Crystal; Method; Remark; Work of adhesion [J m⁻²]
Pt2AsS2 homobilayer; ML-r2SCAN+rVV10; this method failed a lab check; 0.47